Predictions of a model fitted to DFT for possibly hypothetical materials.

Calculations on Ta₂Sn (No. 140) with ML-r2SCAN yield a ρ(300 K) of 78 μΩ-cm.
Calculations on Ba₂In₈PdRh (No. 63) with ML-r2SCAN yield a ρ(300 K) of 31 μΩ-cm.
Calculations on Ta₃₂Os₁₂C₇S₂₁ (No. 166) with ML-r2SCAN yield a ρ(300 K) of 120 μΩ-cm.
With ML-r2SCAN, we obtain for Ni₁₀PoTe₃ (No. 191) a ρ(300 K) of 39 μΩ-cm.
With ML-r2SCAN, we obtain for Lu₆Ga₂N (No. 25) a ρ(300 K) of 95 μΩ-cm.
Calculations on MgCu₈SnAs₄ (No. 148) with ML-r2SCAN yield a ρ(300 K) of 41 μΩ-cm.
With ML-r2SCAN, we obtain for EuNi₂As₂ (No. 129) a ρ(300 K) of 39 μΩ-cm.
Calculations on Zn2CoIn (Fm-3m) with ML-r2SCAN yield a ρ(300 K) of 23 μΩ-cm.
Calculations on BaRhNa (No. 62) with ML-r2SCAN yield a ρ(300 K) of 64 μΩ-cm.
With ML-r2SCAN, we obtain for ZrSb (No. 63) a ρ(300 K) of 50 μΩ-cm.
Calculations on Ni₅SnP (No. 123) with ML-r2SCAN yield a ρ(300 K) of 19 μΩ-cm.
With ML-r2SCAN, we obtain for Co₂AlGe₂ (No. 18) a ρ(300 K) of 28 μΩ-cm.
With ML-r2SCAN, we obtain for Ca₁₁CuAg₃₅Au₃ (No. 191) a ρ(300 K) of 11 μΩ-cm.
Calculations on YPdIn (No. 189) with ML-r2SCAN yield a ρ(300 K) of 51 μΩ-cm.
With ML-r2SCAN, we obtain for LaRh₃ (No. 166) a ρ(300 K) of 102 μΩ-cm.
Calculations on TePd₆Ge (No. 225) with ML-r2SCAN yield a ρ(300 K) of 51 μΩ-cm.
With ML-PBEsol with spin–orbit coupling, we obtain for LaPd₆Ga₄ (No. 46) a ρ(300 K) of 57 μΩ-cm.
Calculations on Mg₃Pd₃AgZn₂ (No. 12) with ML-PBEsol with spin–orbit coupling yield a ρ(300 K) of 7 μΩ-cm.
Calculations on MgPdBi (No. 194) with ML-r2SCAN yield a ρ(300 K) of 29 μΩ-cm.
Calculations on K2Fe2Cu (Immm) with ML-r2SCAN yield a ρ(300 K) of 42 μΩ-cm.
With ML-r2SCAN, we obtain for Dy₄SnTe₃ (No. 139) a ρ(300 K) of 27 μΩ-cm.
Calculations on LiTi₆N₈ (No. 225) with ML-r2SCAN yield a ρ(300 K) of 41 μΩ-cm.
With ML-r2SCAN, we obtain for Hf₂Fe₃Co₂Si₂Ru₃ (No. 194) a ρ(300 K) of 99 μΩ-cm.
Calculations on ZrPGa (No. 194) with ML-r2SCAN yield a ρ(300 K) of 36 μΩ-cm.
With ML-PBEsol with spin–orbit coupling, we obtain for YAgSn (No. 186) a ρ(300 K) of 30 μΩ-cm.
Calculations on Hf₃Co₆Ag₆Po₄ (No. 194) with ML-PBEsol yield a ρ(300 K) of 72 μΩ-cm.
Calculations on Sc₂GeSe (No. 15) with ML-r2SCAN yield a ρ(300 K) of 27 μΩ-cm.
Calculations on CoPd₅ (No. 189) with ML-PBEsol yield a ρ(300 K) of 8 μΩ-cm.
Calculations on PAg (No. 11) with ML-PBEsol yield a ρ(300 K) of 28 μΩ-cm.
Calculations on CsTiGe₄Mo₈Pt₄ (No. 87) with ML-r2SCAN yield a ρ(300 K) of 88 μΩ-cm.
Calculations on Li₂Y₂MgTiZr₃N₈ (No. 156) with ML-PBEsol yield a ρ(300 K) of 42 μΩ-cm.
Calculations on SrGa3CuSi2Ag2 (Cm) with ML-r2SCAN yield a ρ(300 K) of 23 μΩ-cm.